Predictions of a model fitted to DFT for real and hypothetical materials.

Q: What does ML-r²SCAN+U and HSE06 give for ScNbMoO6 (P42nm)?
A: The absolute hydrostatic piezoelectric constant d_h is 1.01 pC/N.

Task: estimate the ML-r²SCAN+U shifted to the HSE06 gap result for tetragonal YPaRu2O8 (I-4m2).
Answer: direct absorption coefficient at 589 nm 1.6 per μm

Q: What does ML-DFT (r2SCAN) give for monoclinic HoZr6Ga2PdAu (P2/c)?
A: The g(E_F) is 0.82 per eV per atom.

Q: What does ML-DFT (r2SCAN) give for tetragonal Sr3Cu2O4Cl2 (I4/mmm)?
A: The minimal lattice thermal conductivity (k_min) is 0.97 W/(m K).